Neither calculated nor measured, every value below is a machine-learned model's estimate of what the named method would find. Some random noise has been added.

Note that the ML-estimated HSE06 pair binding energy for H at an interstitial site and one Si atom in place of a host O atom on neighbouring sites in α-Al2O3 (remark: all defects neutral) is about 4.0 eV.
Evaluating the association energy (energy released on pairing, with all species neutral) for C occupying one Ge site and an interstitial vanadium atom on neighbouring sites in Ge with ML-estimated HSE06 gives 1.61 eV.
We report the ML-estimated HSE06 defect-defect binding energy for interstitial S and an extra Ag atom between lattice sites side by side in SiGe (remark: all defects neutral) as about 0.85 eV.
Result for an extra Nb atom between lattice sites sitting between the LaGe film and the Si(111) surface (remark: an idealized interface), ML-estimated r2SCAN level, segregation energy (final minus initial energy as the dopant leaves the semiconductor interior for the best interface site): -1.60 eV.
With the ML-estimated r2SCAN functional, the segregation energy per atom (most stable interface position minus a position inside the semiconductor) for the Zr5Ge3/Si(111) heterointerface hosting W at an interstitial site (remark: an idealized interface) works out to about -3.2 eV.
ML-estimated r2SCAN predicts the dopant segregation energy for one Bi atom in place of a host Si atom at the interface of Si(110) with an overlayer of Ru (hcp) (remark: an idealized interface) to be -1.37 eV.
